Approximate values from a learned model for real and hypothetical materials (not first-principles results).

formula	method	remark	estimated optical gap E_opt from Tauc extrapolation [eV]
amorphous Al–Y–Zr–O (25.4 at.% Al, 12.7 at.% Y, 1.6 at.% Zr and 60.3 at.% O)	ML-r2SCAN with HSE06's shift	a learned potential made the glass; this method failed a lab check	5.73
amorphous Zn–Si–Ta–O (17.5 at.% Zn, 13.3 at.% Si, 7.2 at.% Ta and 62 at.% O)	ML-r2SCAN with HSE06's shift	a learned potential made the glass; this method failed a lab check	4.75
amorphous Ge–B–O (29.9 at.% Ge, 4.1 at.% B and 66 at.% O)	ML-r2SCAN with HSE06's shift	a learned potential made the glass; this method failed a lab check	5.12
amorphous La–Al–Hf–O–N (35.7 at.% La, 6.2 at.% Al, 2.2 at.% Hf, 33.6 at.% O and 22.4 at.% N)	ML-r2SCAN with HSE06's shift	a learned potential made the glass; this method failed a lab check	2.96
amorphous Sn27Se59As14	ML-r2SCAN with HSE06's shift	a learned potential made the glass; this method failed a lab check	1.04
amorphous Ca–Sc–O–N (40.1 at.% Ca, 12.7 at.% Sc, 23.6 at.% O and 23.6 at.% N)	ML-r2SCAN with HSE06's shift	a learned potential made the glass; this method failed a lab check	2.80
amorphous B47Ba29Ti24 oxide	ML-r2SCAN with HSE06's shift	a learned potential made the glass; this method failed a lab check	4.50
amorphous Ga–K–Si–B–O (14.7 at.% Ga, 14.3 at.% K, 12.5 at.% Si, 1.7 at.% B and 56.8 at.% O)	ML-r2SCAN with HSE06's shift	a learned potential made the glass; this method failed a lab check	4.50
amorphous Al18Ag68Se14	ML-r2SCAN with HSE06's shift	a learned potential made the glass; this method failed a lab check	1.76
amorphous Si–Ba–B–O (27.3 at.% Si, 4.2 at.% Ba, 3.9 at.% B and 64.6 at.% O)	ML-r2SCAN with HSE06's shift	a learned potential made the glass; this method failed a lab check	6.76
amorphous B59Si41 oxynitride with 8% N	ML-r2SCAN with HSE06's shift	a learned potential made the glass; this method failed a lab check	6.40
amorphous Sn3As3Te4	ML-r2SCAN with HSE06's shift	a learned potential made the glass; this method failed a lab check	0.35
amorphous Si–Zr–Ti–O (15.7 at.% Si, 13.3 at.% Zr, 4.3 at.% Ti and 66.7 at.% O)	ML-r2SCAN with HSE06's shift	a learned potential made the glass; this method failed a lab check	4.63
amorphous Al56Zr27Si17 oxynitride with 88% N	ML-r2SCAN with HSE06's shift	a learned potential made the glass; this method failed a lab check	3.41
amorphous Al–Ca–Si–O–N (16.7 at.% Al, 15 at.% Ca, 12.3 at.% Si, 38.6 at.% O and 17.4 at.% N)	ML-r2SCAN with HSE06's shift	a learned potential made the glass; this method failed a lab check	4.81
amorphous Si–Mg–O–N (30.4 at.% Si, 11.2 at.% Mg, 30.9 at.% O and 27.4 at.% N)	ML-r2SCAN with HSE06's shift	a learned potential made the glass; this method failed a lab check	5.13
amorphous GaPTeSe (atomic ratio Ga:P:Te:Se = 32:31:20:17)	ML-r2SCAN with HSE06's shift	a learned potential made the glass; this method failed a lab check	1.25
amorphous Hf–Ge–Ti–O (19.7 at.% Hf, 7 at.% Ge, 6.7 at.% Ti and 66.7 at.% O)	ML-r2SCAN with HSE06's shift	a learned potential made the glass; this method failed a lab check	4.40
amorphous S33Si25Ga22Ge20 oxide	ML-r2SCAN with HSE06's shift	a learned potential made the glass; this method failed a lab check	5.40
amorphous Bi–La–Ba–Nb–O (12 at.% Bi, 11.6 at.% La, 10.8 at.% Ba, 5.6 at.% Nb and 60.1 at.% O)	ML-r2SCAN with HSE06's shift	a learned potential made the glass; this method failed a lab check	3.63
amorphous Si–B–P–O (26.4 at.% Si, 5.4 at.% B, 2 at.% P and 66.1 at.% O)	ML-r2SCAN with HSE06's shift	a learned potential made the glass; this method failed a lab check	8.13
amorphous Al–Si–Nb–O (24.6 at.% Al, 8.1 at.% Si, 4 at.% Nb and 63.2 at.% O)	ML-r2SCAN with HSE06's shift	a learned potential made the glass; this method failed a lab check	4.58
amorphous Ba–Ge–O (28.8 at.% Ba, 14.2 at.% Ge and 57.1 at.% O)	ML-r2SCAN with HSE06's shift	a learned potential made the glass; this method failed a lab check	4.46
amorphous Zr–Si–O (26.7 at.% Zr, 6.7 at.% Si and 66.7 at.% O)	ML-r2SCAN with HSE06's shift	a learned potential made the glass; this method failed a lab check	5.23